These notes report only estimates from a machine-learned model of what the named methods would give, not calculations or measurements. Some random noise has been added.

Entry for interstitial Ag next to interstitial Ni in zinc-blende SiGe (F-43m, an ordered alloy): ML-HSE06 binding energy (positive if they attract) (between neutral defects) = 0.6 eV.
With ML-r2SCAN, the film-substrate work of separation (including relaxation, with the impurity remaining on the surface where it is more stable) for antimony(0001) on zinc oxide (10-10) with 13.9 Ti atoms per square nanometre where the two meet (remark: not checked against measurements) is 2.0 J m⁻².
When a complex of an interstitial titanium atom and aluminum-site beryllium in wurtzite aluminium nitride (P6_3mc) is treated with ML-HSE06, the E_bind (neutral defects, positive means attraction) is about 6.6 eV.
The ML-r2SCAN result for the segregation energy (negative when the best interface site is more stable than a site inside the semiconductor) of Cr at an interstitial site at the junction of zirconium digermanide and silicon(001) (remark: an idealized interface) is -1.9 eV.
Next is Na$_{\mathrm{Be}}$–Co$_{\mathrm{i}}$ in bromellite (beryllia), where ML-HSE06 puts the E$_{bind}$ (positive means attraction) for neutral defects at 7.9 eV.
We consider rhenium(0001) in contact with lanthanum oxyorthosilicate (-101) across an interface containing Mg at 4.1 atoms per nm² (remark: not checked against measurements), for which the ML-r2SCAN interfacial work of separation (both surfaces relaxed, impurity retained by the one that binds it more strongly) is about 1.0 J m⁻².
In the ML-HSE06 description of Pd on Al's site next to interstitial F in zinc-blende AlAs (F-43m), the binding energy (positive if they attract) (between neutral defects) is about 0.6 eV.
The ML-r2SCAN+rVV10 functional places the work of separation (relaxed separated slabs minus the joined interface, per unit area, with the impurity on its preferred side) for palladium(111) bonded to tetragonal zirconia-structured zirconia(001) with Cl at a dose of 1.4e15 cm^-2 in between (remark: this method failed a lab check: a work of adhesion's change between two substrates) at 0.8 J m⁻².
ML-r2SCAN predicts the segregation energy (energy change on moving the dopant from inside the semiconductor to its most stable interface site) for a single N atom replacing Ge sitting between the ruthenium film and the germanium(111) surface (remark: an idealized interface) to be -1.6 eV.
For the Cr_Ge–Ag_i complex in zinc blende Si0.5Ge0.5 (chemically ordered alloy), the complex binding energy (neutral pair from neutral constituents, energy released on pairing) expected from ML-HSE06 is about 2.1 eV.
Based on ML-r2SCAN+rVV10, the interfacial work of separation for copper(111) on lithium fluoride (110) with 13.4 atoms of Si per square nanometre between them (remark: this method failed a lab check: a work of adhesion's change between two substrates) is estimated at 0.5 J m⁻².
[ML-r2SCAN] The interfacial segregation energy for Se at a site normally held by Si at the interface that silicon(001) forms with a-SiO1.22N0.52 (remark: an idealized interface; a learned potential made the glass) is -0.54 eV.
